Estimates, from a fitted model

ML-estimated band-gap energy [electron volts]:
Ca$_{0.04}$Ba$_{0.96}$Nb$_{2}$As$_{2}$O$_{9}$: 3.13
Li$_{2}$BaSe$_{4}$Si: 3.21
Cs₀.₀₁TbCu₀.₉₉S₂: 2.26
Tm(CuS)₃: 1.62
Ag$_{0.16}$Tl$_{0.84}$AsS$_{2}$: 1.92
GaGe: 0.72
Sc$_{0.2}$Ga$_{0.8}$N: 3.56
SrKSe4As: 1.97